Task: estimate the ML-DFT-r2SCAN result for BaGaGeF in P-6m2.
Answer: vibrational free energy (1000 K) -420 meV/atom

Q: What does ML-r²SCAN+U give for MgTl2GeBi2PO9 in P21, No. 4?
A: The vibrational free energy (1000 K) is -293 meV/atom.

Q: What does ML-DFT-r2SCAN give for Ag2MgGeS4 in I-4?
A: The vibrational free energy (1000 K) is -395 meV/atom.

Task: estimate the ML-DFT-r2SCAN result for La6Sb4O12Te3 in Fd-3m, No. 227.
Answer: vibrational free energy (1000 K) -332 meV/atom

Q: What does ML-r²SCAN+U give for Cr4Fe2WF20 in P212121?
A: The vibrational free energy (1000 K) is -257 meV/atom.

Q: What does ML-DFT-r2SCAN give for Cu2CdSiTe2Tl2 in Fmm2, No. 42?
A: The vibrational free energy (1000 K) is -545 meV/atom.

Task: estimate the ML-DFT-r2SCAN result for Mg4Ti4O11 in Pm, No. 6.
Answer: vibrational free energy (1000 K) -179 meV/atom

Task: estimate the ML-DFT-r2SCAN result for NaLa2SbSeO7 in Cm.
Answer: vibrational free energy (1000 K) -283 meV/atom